# Learned estimates of DFT results for real and hypothetical materials (not calculations)

crystal, space group, case, method, remark, result
Hf3Zr4Nb5Os4N8, Pm, -, ML-r2SCAN meta-GGA, -, electrical resistivity at 300 K 50 micro-ohm cm
MgCdGeSiAsP3, P1, -, ML-DD-r²SCANH with spin-orbit coupling, -, estimated bandgap energy 2.11 eV
Tl3SbS3, R3m, F(S), ML-r²SCAN+rVV10 with HSE06 band edges, further charges may be stable, (+/0) charge transition level above the VBM 1.58 eV
BaLa7As6TeS, Pmmm, -, ML-r²SCAN+rVV10, -, estimated bandgap energy 0.00 eV
Ca4MgGa12, Im-3m, -, ML-r2SCAN meta-GGA, -, shear modulus μ 29.7 GPa
Ga3CoPd2Ru6, P21/m, -, ML-r2SCAN meta-GGA, -, shear modulus μ 90 GPa
Rh(111) on LiGaO2(100) (β-NaFeO2 structure), -, -, ML-r²SCAN+rVV10 with HSE06 band edges, -, Φ_Bn 2.04 eV
Ba2Bi2O5, P21/c, "N(O), in the growth limit that most favours this defect", ML-r²SCAN with HSE06 band edges, further charges may be stable, defect formation energy with E_F halfway between the VBM and CBM 3.05 eV
CsReO2F4, P-421m, -, ML-r²SCAN+rVV10, -, electron effective mass 33 m0
Rb4Sn2Br3Cl9, P1, -, ML-r²SCAN+rVV10, -, electron effective mass 0.73 m0
NbFe8MgGa6, Pm-3m, -, ML-r²SCAN+rVV10, -, bulk elastic modulus 125 GPa
SrMn2O8, P-3m1, -, ML-HSE06 hybrid DFT, -, estimated bandgap energy 2.89 eV
SrNi2GeN, Cmcm, "V(N)^{×}, N-rich conditions", ML-r2SCAN meta-GGA, -, defect formation energy 1.53 eV
copper indium diselenide (110) with an Ag3Sn(100) overlayer, -, -, ML-r²SCAN+rVV10, this method failed a lab check, interfacial work of separation 0.77 J/m2
ScF3, R-3c, Si on Sc's site, ML-HSE06 hybrid DFT, further charges may be stable, (+/0) charge transition level above the VBM 7.64 eV
ruthenium aluminide (110)/1L-MoSe2 contact, -, -, ML-r²SCAN+rVV10, -, work per unit area to rigidly separate the interface 1.36 J/m2
C10H8N4O3Se, P21, -, ML-r²SCAN+rVV10, -, hole effective mass 6.5 m0
Ba2ZrS4(001) with a hexagonal molybdenum ditelluride (0001) overlayer, -, -, ML-r²SCAN+rVV10, this method failed a lab check, interfacial work of separation 0.35 J/m2
Mg2SiSe4, I-4, -, ML-r2SCAN meta-GGA, -, r2SCAN-calculated ε_inf 5.02
Zr2ScTiFeRh, P-6, (12-30) surface, ML-r2SCAN meta-GGA, -, ΔE_S* (r2SCAN) -3.85 eV
amorphous Sb17S63Se20, -, -, ML-r²SCAN+D3, a learned potential made the glass, ΔE_form 0.00 eV atom⁻¹
Mg3CdSe4, Pmn21, -, ML-r²SCAN+rVV10, -, hole effective mass 1.45 m0
BMn2O2(AsO4), Pnma, -, ML-HSE06 hybrid DFT, -, high-frequency dielectric constant 3.12
AlCr7O12, R-3, -, ML-HSE06+D3, -, estimated bandgap energy 4.44 eV